Predictions of a model fitted to DFT for real and hypothetical materials (not calculations):

[ML-r²SCAN] BaCuF6 (R-3m) (remark: without LO-TO splitting): top optical phonon = 561 cm-1
[ML-r2SCAN+rVV10] tetragonal Na4Se4Sn (P-421c, #114) (remark: without LO-TO splitting): top optical phonon = 248 cm-1
[ML-r²SCAN] triclinic CuNb2O6 (P-1, #2) (remark: without LO-TO splitting): top optical phonon = 876 cm-1
[ML-r²SCAN] tetragonal Ge18Hf2Ru18Ti (P4/mmm, #123) (remark: without LO-TO splitting): top optical phonon = 283 cm-1
[ML-HSE] Y3TaNbSb3O14 (P-1) (remark: without LO-TO splitting): top optical phonon = 873 cm-1
[ML-r²SCAN] monoclinic Ag4K2S3 (C2/m, #12) (remark: without LO-TO splitting): top optical phonon = 276 cm-1
[ML-r2SCAN+U] NaSrScF6 (P212121) (remark: without LO-TO splitting): top optical phonon = 542 cm-1
[ML-r²SCAN] cubic Ca6FNSn2 (Fm-3m, #225) (remark: without LO-TO splitting): top optical phonon = 427 cm-1
[ML-r2SCAN+rVV10] orthorhombic AsCuK2 (Cmcm, #63) (remark: without LO-TO splitting): top optical phonon = 277 cm-1
[ML-r²SCAN] hexagonal Ba(ClO4)2·3H2O (P63/m, #176) (remark: without LO-TO splitting): top optical phonon = 3775 cm-1
[ML-r²SCAN] Fe2BP3O12 (P63/m) (remark: without LO-TO splitting): top optical phonon = 1366 cm-1
[ML-HSE] monoclinic BaH2O2 (P21/c, #14) (remark: without LO-TO splitting): top optical phonon = 3747 cm-1
[ML-r²SCAN] triclinic BeCeLiO8PTh (P-1, #2) (remark: without LO-TO splitting): top optical phonon = 1022 cm-1
[ML-r²SCAN] trigonal Mg2O5Ta2 (P-3m1, #164) (remark: without LO-TO splitting): top optical phonon = 690 cm-1
[ML-r²SCAN] trigonal Pt7Te6 (P31m, #157) (remark: without LO-TO splitting): top optical phonon = 197 cm-1
[ML-PBE0] BaZrO2(CN2) (Cm) (remark: without LO-TO splitting): top optical phonon = 2258 cm-1